Surrogate-model predictions for materials that may not exist

With ML-r²SCAN+rVV10, we obtain for a-InTeSe (atomic ratio In:Te:Se = 7:6:87) (remark: a learned potential made the glass) an energy of formation ΔE_f of 0.00 eV atom⁻¹.

Calculations on amorphous Hf94Al6 oxynitride with 15% N with ML-r²SCAN+rVV10 (remark: a learned potential made the glass) yield an energy of formation ΔE_f of -3.38 eV atom⁻¹.

With ML-r²SCAN+rVV10, we obtain for a-Mg–Zn–O–N (39.5 at.% Mg, 12.5 at.% Zn, 39.8 at.% O and 8.2 at.% N) (remark: a learned potential made the glass) an energy of formation ΔE_f of -2.13 eV atom⁻¹.

With ML-r²SCAN+rVV10, we obtain for a-YSiS (atomic ratio Y:Si:S = 6:37:57) (remark: a learned potential made the glass) an energy of formation ΔE_f of -0.65 eV atom⁻¹.

With ML-r²SCAN+rVV10, we obtain for a-Si–W–Hf–O (10.2 at.% Si, 10.2 at.% W, 9.6 at.% Hf and 70.1 at.% O) (remark: a learned potential made the glass) an energy of formation ΔE_f of -2.84 eV atom⁻¹.

Calculations on a-In–Sn–Zr–O (16.6 at.% In, 11.6 at.% Sn, 7.9 at.% Zr and 63.9 at.% O) with ML-r²SCAN+rVV10 (remark: a learned potential made the glass) yield an energy of formation ΔE_f of -2.21 eV atom⁻¹.

Calculations on amorphous Ge29As20Te23S28 with ML-r²SCAN+rVV10 (remark: a learned potential made the glass) yield an energy of formation ΔE_f of -0.05 eV atom⁻¹.

With ML-r²SCAN+rVV10, we obtain for a-CaPSe (atomic ratio Ca:P:Se = 49:8:43) (remark: a learned potential made the glass) an energy of formation ΔE_f of -1.58 eV atom⁻¹.

Calculations on CoMoHfB metallic glass (atomic ratio Co:Mo:Hf:B = 41:38:4:17) with ML-r²SCAN (remark: a learned potential made the glass) yield an energy of formation ΔE_f of 0.07 eV atom⁻¹.

With ML-r²SCAN+rVV10, we obtain for a-Zr–Mg–Si–O (19.3 at.% Zr, 13.6 at.% Mg, 4.9 at.% Si and 62.1 at.% O) (remark: a learned potential made the glass) an energy of formation ΔE_f of -3.36 eV atom⁻¹.

Calculations on amorphous Ni84Si13Y3 oxide with ML-r²SCAN+rVV10 (remark: a learned potential made the glass) yield an energy of formation ΔE_f of -1.84 eV atom⁻¹.

With ML-r²SCAN+rVV10, we obtain for amorphous Sb26Nb15Te59 (remark: a learned potential made the glass) an energy of formation ΔE_f of -0.12 eV atom⁻¹.

With ML-r²SCAN+rVV10, we obtain for a-Y–Nb–La–O (20.1 at.% Y, 8.8 at.% Nb, 7.7 at.% La and 63.5 at.% O) (remark: a learned potential made the glass) an energy of formation ΔE_f of -3.61 eV atom⁻¹.

Calculations on a-In–Si–O (31.2 at.% In, 7.3 at.% Si and 61.5 at.% O) with ML-r²SCAN+rVV10 (remark: a learned potential made the glass) yield an energy of formation ΔE_f of -2.03 eV atom⁻¹.

With ML-r²SCAN+rVV10, we obtain for a-Si–Ga–Zn–O (24.3 at.% Si, 6.5 at.% Ga, 5.4 at.% Zn and 63.8 at.% O) (remark: a learned potential made the glass) an energy of formation ΔE_f of -2.63 eV atom⁻¹.

With ML-r²SCAN+rVV10, we obtain for a-AgGeTeSe (atomic ratio Ag:Ge:Te:Se = 33:23:32:12) (remark: a learned potential made the glass) an energy of formation ΔE_f of 0.01 eV atom⁻¹.